crystal, space group, system, functional, remark, result
P, Cmce, dilute B solute, ML-r2SCAN+rVV10, -, heat of solution from its element 1.06 eV
a-Te0.58Sb0.28Al0.14, -, -, an ML model of a learned potential, -, density 5.49 g/cm³
RbScC2Se2O12, "P21/m, monoclinic", -, ML-r²SCAN, -, mean electron mass 1.59 m_e
Tl4SnSe4, "Pnma, orthorhombic", (001) facet, ML-r²SCAN, -, ionization energy 4.84 eV
a-Si0.69Te0.31O2, -, -, ML-r2SCAN+rVV10, a learned potential made the glass, density 3.40 g/cm³
Ti24AlIn7As4, "P-62m, hexagonal", -, ML-r²SCAN, -, shear modulus 60 GPa
CdZnSe2, "Pmn21, orthorhombic", Li on the Zn site, ML-HSE, further charges may be stable, transition level above valence band (0/-1) 0.05 eV
Nb2Co2InBi, "I-42d, tetragonal", -, ML-r²SCAN, without LO-TO splitting, top optical phonon 271 cm-1
Cu2ZnGeTe3S, Cm, V on Cu's site, ML-HSE, further charges may be stable, transition level above valence band (+1/0) 0.46 eV
AlN, P63mc, Mn on Al's site, ML-PBE0, further charges may be stable, transition level above valence band (0/-1) 2.40 eV
Hf6TaO7, R-3, -, ML-r²SCAN, -, predicted band gap 0.00 eV
CRhGe, "P-62m, hexagonal", "paired C-on-Rh and Rh-on-C antisites, charge: 0", ML-r²SCAN, -, energy to exchange two nearby atoms 3.10 eV
Ti2Pd3–GaN(000-1) interface, -, -, ML-r2SCAN with HSE06 band edges, this method failed a lab check, electron barrier 0.85 eV
a-Sn0.88La0.12O1.94, -, -, ML-r2SCAN+rVV10, a learned potential made the glass, Young's modulus 119 GPa
film of trigonal MgCl2(0001) on cubic PtAl(100), -, -, ML-r2SCAN+rVV10, this method failed a lab check, work of separation 0.29 J/m²
YNbZn2Si2O10, "Pbam, orthorhombic", -, ML-r2SCAN0, -, electronic permittivity 3.29
ZnRu3N6, R-3m, (10-110) surface, ML-r²SCAN, -, surface energy 0.88 J/m2
In, "P63/mmc, hexagonal", dilute solid solution of copper, ML-r²SCAN, -, heat of solution from its element 0.75 eV
Ba5P5Ir3Pt2, Pmm2, -, ML-r²SCAN, -, predicted band gap 0.00 eV
CaPt2Sb2, Pmmm, -, ML-r²SCAN, -, bulk modulus 97 GPa
SrGaAg4, "Pnma, orthorhombic", (001) facet, ML-RPBE, -, adsorption energy of Cl by RPBE -1.88 eV
Cu(Se) alloy at 450 K, -, -, ML-r²SCAN, -, free energy of segregation to grain boundaries -0.85 eV
ZnInGaO4, "Cmcm, orthorhombic", "N on the O site, growth conditions giving the lowest defect formation energy", ML-r2SCAN with HSE06 band edges, further charges may be stable, formation energy with Fermi level in mid gap 2.85 eV
Al3Sc(111) deposited on TiAl-terminated antiperovskite-type Ti3AlC(111), -, -, ML-r2SCAN+rVV10, this method failed a lab check, work of separation 3.47 J/m²